Estimates from a network trained on simulations for known or invented materials (not first-principles results).

* CaAl2P2 in No. 194, P(Ca) defect: ML-r²SCAN with HSE06 band edges (remark: further charges may be stable) transition level above valence band (0/-1) 0.5 eV
* BaTh3As4 in R-3m, (10-14) surface: ML-r²SCAN+rVV10 surface energy 0.9 J/m²
* Ba3ZnSi2 in No. 14: ML-r²SCAN mean electron effective mass 1.0 electron masses
* Zn5Co3 in Cmmm, (100) surface: ML-r²SCAN adsorption energy of H by r2SCAN -0.4 eV
* magnesium sulfide in No. 186, magnesium hopping between interstitial positions, ion charge: 2, path: the easiest: ML-r²SCAN+rVV10 on a learned potential's paths migration barrier 0.8 eV
* CaGd4O7 in No. 2, V(O)[0] defect, O-rich: ML-r²SCAN formation energy 6.6 eV
* NbAgP2S6 bilayer: ML-r²SCAN+rVV10 (remark: this method failed a lab check) work of separation 0.25 J/m²
* amorphous B22.3Si16.8O48N12.8: ML-r²SCAN+rVV10 (remark: a learned potential made the glass) formation energy -2.3 eV/atom
* MgNiF4 in No. 109: ML-r²SCAN+U and HSE06 electronic permittivity 2.2
* MgTiMn4FeSbO14 in R3: ML-r²SCAN+U hole mass 4 m_e
* CuIn2RhS5 in No. 6: ML-r²SCAN+rVV10 formation energy -0.6 eV per atom
* tin selenide monolayer in contact with osmium (0001): ML-r²SCAN+rVV10 with HSE06 band edges (remark: this method failed a lab check) electron barrier 0.7 eV